Rough figures, taken from calculations and perturbed at random

When substitutional F on the S site in molybdenite (MoS2) (space group P63/mmc) is calculated with approximate hybrid DFT (HSE06), the transition level above valence band (0/-1) is 1.2 eV.
When the N-vacancy pair (N_O–V_Al) in rhombohedral LaAlO3 is calculated with approximate hybrid DFT (HSE06) (remark: the host may rearrange around N_O–v_Al(+4)), the transition level above valence band (+4/+2) is 1.2 eV.